Surrogate-model predictions for real and hypothetical materials (not simulated directly).

| Formula | Symmetry | Theory | Remark | Result |
|---|---|---|---|---|
| stack with a mixed oxide of actinium (75%) and zirconium (25%) between amorphous SiO2 and amorphous HfO2 | - | ML-DFT (r2SCAN) | a learned potential made the glass; this method failed a lab check; the HfO2 is largely crystalline | shift in threshold voltage -0.507 V |
| 2L-TiCl2 | - | ML-r²SCAN+rVV10 | this method failed a lab check | W_sep 0.198 J/m² |
| tetragonal ZrTa5C2(100) surface | P4/mmm | ML-RPBE | - | RPBE ΔE_ads(*O) -2.80 eV |
| Ge(110)–ZrRu2 interface | - | ML-DFT (r2SCAN) | - | interfacial energy σ 0.25 J/m² |